Machine-learning estimates, not calculations

[surrogate HSE06 hybrid DFT] monoclinic HfO2 [P21/c], defect pair of a Si atom occupying a Hf lattice site and a vanadium interstitial: binding energy of the complex ((Si_Hf–vanadium_i)′′′ from Si_Hf′′ + vanadium_i′, energy cost of separating the pair) = 1.01 eV